Estimates, from a fitted model

Columns: ML-estimated Young modulus [GPa]; ML-estimated formation enthalpy [eV/atom]; ML-estimated maximum zone-centre phonon frequency [cm⁻¹]
Ti3.5427Zr1.5183Ge2.477Al0.462 | 200, -0.72, 376
SbH3C2N10 [P21/c] | 20, 0.32, 3727
La2CoNi9 | 160, -0.25, 282
C3 Ni7 | 190, 0.07, 764
F2Ge2O | 33, -1.8, 737
Ti0.33Nb0.67C | 503, -0.8, 660
Fe3.125Co0.161Ru0.014Ge | 160, -0.11, 306
Ti0.36Ta0.387Mo0.043V0.21C | 500, -0.76, 730
B3 Cr2 N3 Zr2 | 400, -1.1, 836
Ge1 O3 Ta2 Ti2 | 240, -2.1, 574
Ba1 In2 O7 Sm2 | 170, -2.9, 662
C3 Ir7 | 350, 0.04, 611
GaO3N | 61, -1.0, 1360
ClCr | 38, -0.9, 284
Ce1 Fe4 Sb13 | 140, -0.23, 256
YbK0.97Cs0.03Ge | 35, -0.55, 202
Hf4AlN3 | 300, -1.5, 553
Ta5.4Ti2.6O0.02 | 120, -0.03, 254
N1 Zn4 | 100, 0.09, 435
Zr0.22Ti0.78C [Fm-3m] | 430, -1.0, 657
Fe1 Sn3 | 110, -0.02, 208
Fe4 In8 Sc1 [No. 139] | 110, -0.13, 239
C9 N4 V4 Zr9 | 400, -1.2, 703
Ga2 Nb1 | 200, -0.32, 285